{"compound": "monoclinic NaAu(IO₃)₄", "space_group": "C2", "system": "temp. 300 K", "method": "ML-DFT-r2SCAN", "lattice thermal diffusivity [mm²/s]": 0.5}
{"compound": "tetragonal Cs₂HfP₃N₇", "space_group": "P4₃2₁2", "system": "temp. 300 K", "method": "ML-DFT-r2SCAN", "lattice thermal diffusivity [mm²/s]": 2.0}
{"compound": "Cd5OSe4", "space_group": "I-4m2", "system": "at 300 K", "method": "ML-DFT-r2SCAN", "lattice thermal diffusivity [mm²/s]": 1.7}
{"compound": "monoclinic Mn₅CrO₁₂", "space_group": "C2/m", "system": "temp. 300 K", "method": "ML-r²SCAN+U+rVV10", "lattice thermal diffusivity [mm²/s]": 22}
{"compound": "BeZnCdHgS4", "space_group": "P-4m2", "system": "at 300 K", "method": "ML-r²SCAN+rVV10", "lattice thermal diffusivity [mm²/s]": 1.8}
{"compound": "monoclinic Sr₂MnO₃", "space_group": "C2/c", "system": "temp. 300 K", "method": "ML-r²SCAN+U", "lattice thermal diffusivity [mm²/s]": 0.9}
{"compound": "triclinic Ca₃La₂Mg₃As₆", "space_group": "P1̄", "system": "temp. 300 K", "method": "ML-DFT-r2SCAN", "lattice thermal diffusivity [mm²/s]": 1.2}
{"compound": "monoclinic Ta₇RhO₁₉", "space_group": "C2", "system": "temp. 300 K", "method": "ML-DFT-r2SCAN", "lattice thermal diffusivity [mm²/s]": 1.5}
{"compound": "MgPtBe4", "space_group": "F-43m", "system": "at 300 K", "method": "ML-DFT-r2SCAN", "lattice thermal diffusivity [mm²/s]": 4}
{"compound": "monoclinic Ni₂In₂O₅", "space_group": "C2/m", "system": "temp. 300 K", "method": "ML-r²SCAN+U", "lattice thermal diffusivity [mm²/s]": 4}
{"compound": "trigonal Rb₂ScRuH₆", "space_group": "P3̄m1", "system": "temp. 300 K", "method": "ML-DFT-r2SCAN", "lattice thermal diffusivity [mm²/s]": 2.9}
{"compound": "triclinic Sn₇TaW₈O₃₂", "space_group": "P1", "system": "temp. 300 K", "method": "ML-DFT-r2SCAN", "lattice thermal diffusivity [mm²/s]": 1.0}
{"compound": "trigonal YFeSeO₆", "space_group": "P3̄1c", "system": "temp. 300 K", "method": "ML-r²SCAN+U", "lattice thermal diffusivity [mm²/s]": 3.6}
{"compound": "monoclinic AsGeF₇", "space_group": "P2₁", "system": "temp. 300 K", "method": "ML-DFT-r2SCAN", "lattice thermal diffusivity [mm²/s]": 0.4}
{"compound": "monoclinic Cs₇Zn₂Te₄As", "space_group": "Pm", "system": "temp. 300 K", "method": "ML-r²SCAN+rVV10", "lattice thermal diffusivity [mm²/s]": 0.35}
{"compound": "CdBeSi2As4", "space_group": "I-4", "system": "at 300 K", "method": "ML-DFT-r2SCAN", "lattice thermal diffusivity [mm²/s]": 10}
{"compound": "monoclinic K₃Cd₂F₇", "space_group": "C2", "system": "temp. 300 K", "method": "ML-DFT-r2SCAN", "lattice thermal diffusivity [mm²/s]": 0.4}
{"compound": "hexagonal Sc₃MgGaTe₇", "space_group": "P6₃", "system": "temp. 300 K", "method": "ML-DFT-r2SCAN", "lattice thermal diffusivity [mm²/s]": 0.9}
{"compound": "rhombohedral IrSeBr", "space_group": "R3m", "system": "temp. 300 K", "method": "ML-r²SCAN+rVV10", "lattice thermal diffusivity [mm²/s]": 10}
{"compound": "orthorhombic MoPb₅O₆", "space_group": "Pnma", "system": "temp. 300 K", "method": "ML-DFT-r2SCAN", "lattice thermal diffusivity [mm²/s]": 0.9}
{"compound": "tetragonal Ba₂SnSb₄S₁₀", "space_group": "P4₂/mbc", "system": "temp. 300 K", "method": "ML-r²SCAN+rVV10", "lattice thermal diffusivity [mm²/s]": 0.5}
{"compound": "tetragonal Fr₂LiMnF₆", "space_group": "I4/mmm", "system": "temp. 300 K", "method": "ML-r²SCAN+U", "lattice thermal diffusivity [mm²/s]": 0.6}
{"compound": "NV2O6", "space_group": "Cm", "system": "at 300 K", "method": "ML-r²SCAN+U", "lattice thermal diffusivity [mm²/s]": 1.4}
{"compound": "trigonal Sr₂CaO₃", "space_group": "P3̄m1", "system": "temp. 300 K", "method": "ML-DFT-r2SCAN", "lattice thermal diffusivity [mm²/s]": 3.3}
{"compound": "trigonal SrCaZnFeClF₇", "space_group": "P3", "system": "temp. 300 K", "method": "ML-r²SCAN+U", "lattice thermal diffusivity [mm²/s]": 0.5}
{"compound": "monoclinic AlPSe₃S", "space_group": "C2/m", "system": "temp. 300 K", "method": "ML-r²SCAN+rVV10", "lattice thermal diffusivity [mm²/s]": 2.4}
{"compound": "SrLaZnNbO6", "space_group": "P1", "system": "at 300 K", "method": "ML-DFT-r2SCAN", "lattice thermal diffusivity [mm²/s]": 0.9}
{"compound": "monoclinic Mg₃Ta₆Si₄O₂₆", "space_group": "P2₁/m", "system": "temp. 300 K", "method": "ML-DFT-r2SCAN", "lattice thermal diffusivity [mm²/s]": 2.0}
{"compound": "monoclinic NiGe₂Ti₃(PO₄)₆", "space_group": "C2/c", "system": "temp. 300 K", "method": "ML-r²SCAN+U", "lattice thermal diffusivity [mm²/s]": 0.8}
{"compound": "Sc2Ga3N2O3", "space_group": "P63/mmc", "system": "at 300 K", "method": "ML-r²SCAN+rVV10", "lattice thermal diffusivity [mm²/s]": 7}
{"compound": "Mg3As6P2C", "space_group": "P21/m", "system": "at 300 K", "method": "ML-DFT-r2SCAN", "lattice thermal diffusivity [mm²/s]": 2.4}